Formula  Symmetry  Case  Functional  Remark  Result
orthorhombic bismuth monophosphide (BiP)  No. 62  (210) facet  ML-r2SCAN  -  work function 4.21 eV
orthorhombic Dy2ZnS4  No. 62  Al dopant on a Zn site (Al_Zn), in the growth regime where the defect forms most readily  ML-r2SCAN with HSE06 band edges  further charges may be stable  defect formation energy at mid-gap -0.72 eV
tetragonal MgZr4N5  No. 87  -  ML-PBEsol  -  ρ(300 K) 15.8 micro-ohm cm
hexagonal ordered Si0.25Ge0.75Au  No. 180  (11-20) facet  ML-r2SCAN  -  work function 4.66 eV
trigonal K2Li12Te7  No. 147  -  ML-r2SCAN  -  predicted electronic band gap 2.90 eV
triclinic LaAlCl6  No. 2  -  ML-r2SCAN  -  heat of formation -2.28 eV atom⁻¹
Sn4P6Rh4SeS21  P21/c  F on S's site, in the growth that favours it most  ML-r2SCAN+rVV10 with HSE06 band edges  further charges may be stable  defect formation energy at mid-gap 0.89 eV
monolayer GaTe/Ru(11-20)  -  -  ML-r2SCAN+rVV10  -  unrelaxed work of separation W_sep 2.28 J m-2
orthorhombic Mg2SbN3  No. 36  Si dopant on a Sb site (Si_Sb)  ML-r2SCAN with HSE06 band edges  further charges may be stable  acceptor ionization energy (0/−) 1.19 eV
orthorhombic rubidium cadmium trichloride (RbCdCl3)  No. 62  Ba dopant on a Rb site (Ba_Rb)  ML-r2SCAN+rVV10 with HSE06 band edges  further charges may be stable  (+/0) CTL above the VBM 4.26 eV
orthorhombic Fr4Rb6Ti5Zn5S20  No. 70  -  ML-r2SCAN+rVV10  -  hole effective mass m_h* 4.0 m0
monoclinic magnesium metaniobate (MgNb2O6)  No. 15  O diffusion via vacancies, ion charge: -2, path: the easiest  ML-r2SCAN on a learned potential's paths  -  migration energy barrier 0.79 eV
CsK3Mg2Si2S8  Pmn21  Cs and Mg on each other's sites, charge: 0  ML-r2SCAN  -  formation energy of a close antisite pair 2.20 eV
monoclinic TiSnO3  No. 11  Sb dopant on a Sn site (Sb_Sn)  ML-HSE06  further charges may be stable  (+/0) CTL above the VBM 2.31 eV
tetragonal Y4Mg8Co3Ir  No. 123  -  ML-r2SCAN  -  predicted electronic band gap 0.00 eV
Ta2CSe2 homobilayer  -  -  ML-r2SCAN+rVV10  this method failed a lab check  energy per unit area required to separate the layers 0.382 J m-2
Pb2LaSbO6  Pc  -  ML-r2SCAN  -  incompressibility 88 GPa
glassy Si–Mg–La–O (24.3 at.% Si, 11.6 at.% Mg, 1.5 at.% La and 62.5 at.% O)  -  -  ML-r2SCAN  a learned potential made the glass  predicted band gap including tail states 4.33 eV
rhombohedral Ni4ZnGe3  No. 146  -  ML-r2SCAN  -  predicted electronic band gap 0.00 eV
triclinic Ba3CaNpSeO10  No. 2  -  ML-r2SCAN  -  effective mass of electrons 10.5 m0
monoclinic CsYSeS  No. 11  -  ML-HSE06  -  predicted electronic band gap 2.79 eV
triclinic C16H20Gd2O20S2  No. 2  F dopant on an O site (F_O)  an ML model of the study of a defect (r2SCAN+rVV10, against HSE06's band edges, with one trapped carrier's self-interaction removed)  further charges may be stable  E_f(defect) at E_F = (E_V + E_C)/2 for the most favorable chemical potentials 1.69 eV
cubic SiGe(110) with a pyrite-type PdSb2(110) overlayer  -  -  ML-r2SCAN+rVV10  this method failed a lab check  work per unit area to separate the interface into two free surfaces 1.83 J m-2
monolayer ZrSe2/Au(100)  -  -  ML-r2SCAN+rVV10 with HSE06 band edges  this method failed a lab check  E_c − E_F at the interface 0.29 eV